1. amorphous Ge28Cu25Ti24Si23 oxide: ML-r2SCAN+rVV10 (remark: a learned potential made the glass) E 67 GPa